formula & symmetry & system & method & remark & result \\
\hline
Ta(110)/MgSiN2(100) interface & - & - & ML-r2SCAN+rVV10 & this method failed a lab check & separation work 2.89 J/m^2 \\
sinoite (Si2ON2) & - & - & ML-r2SCAN+rVV10 & without LO-TO splitting & top zone-centre optical mode 1131 cm⁻¹ \\
Pd4TiSi3Te8 & R-3m, rhombohedral & (01-12)-oriented surface & ML-r²SCAN & - & surface formation energy 0.25 J/m^2 \\
CuTiTeO6 & C2/c, monoclinic & - & ML-r²SCAN & - & E_form -1.70 eV/atom \\
ordered Al1.5In0.5O3 & Ia-3, cubic & (111)-oriented surface & ML-r²SCAN & - & IP 6.72 eV \\
Mg4AuPtSi2 & P-6m2, hexagonal & - & ML-r²SCAN & - & free-carrier plasma frequency 4.63 eV \\
KBa5Hf5NbO18 & Pmmm, orthorhombic & - & ML-r²SCAN & without LO-TO splitting & top zone-centre optical mode 829 cm⁻¹ \\
Sc3FeC4/c-BN(110) & - & - & ML-r²SCAN & - & interfacial energy 2.57 J/m^2 \\
YMg3As3 & R-3 & Y migration by the vacancy mechanism, charge: 2, path: the easiest & ML-r2SCAN on a learned potential's paths & - & migration energy barrier 1.94 eV \\
Ga2O3 & R-3c, rhombohedral & (01-12)-oriented surface & ML-r2SCAN+rVV10 & - & surface formation energy 1.71 J/m^2 \\
Sr5Mn2S3O6 & Pmn2_1, orthorhombic & - & ML-r2SCAN+U & - & bulk modulus 67 GPa \\
Tl3IrN & Cmcm, orthorhombic & (010)-oriented surface & ML-r²SCAN & - & surface formation energy 0.19 J/m^2 \\
BaAg3GaSe4 & C2/c, monoclinic & - & ML-r²SCAN & - & E_form -0.82 eV/atom \\
HfGa2BiRu5 & P2/m & (10-1) surface & ML-r²SCAN & - & electron work function 4.30 eV \\
technetium in copper at 750 K & - & - & ML-r²SCAN & - & grain boundary segregation free energy -0.29 eV \\
Fe57Zr20B23 glass & - & - & ML-r²SCAN & a learned potential made the glass; the modulus is about 15% above a fully relaxed glass's & Young's modulus of elasticity 146 GPa \\
crystalline MoWC2/a-Al2O3 interface & - & - & ML-r²SCAN & a learned potential made the glass; this method failed a lab check & gate electrode EWF 4.19 eV \\
Ge14As35Se26S25 glass & - & - & an ML model of a learned potential & - & mass density 3.69 g/cm³ \\
Sc10Nb5Ru2Pt12Rh & Pc, monoclinic & - & ML-OFR2 & - & E_form -0.97 eV/atom \\
β-Al0.25In0.25Ga1.5O3/β-Ga0.5Al1.5O3 interface, pseudomorphic on β-Ga2O3(010) & - & - & an ML model of a dielectric-dependent hybrid + spin-orbit coupling & this method failed a lab check & conduction band offset Ec(β-Al1.5Ga0.5O3) − Ec(β-Al0.25In0.25Ga1.5O3) 1.47 eV \\
Li6Co5Ag4O20 & P-4m2 & - & ML-r²SCAN & - & shear modulus μ 59 GPa \\
double-layer Li2WSe4 & - & - & ML-r2SCAN+rVV10 & this method failed a lab check & work of adhesion (Wad) 0.205 J/m^2 \\
Co38Y12P50 glass & - & - & ML-r²SCAN & a learned potential made the glass; the modulus is about 15% above a fully relaxed glass's & Young's modulus of elasticity 133 GPa \\
AlB2P3 & Imm2 & - & ML-r2SCAN+rVV10 & - & E_form -0.40 eV/atom \\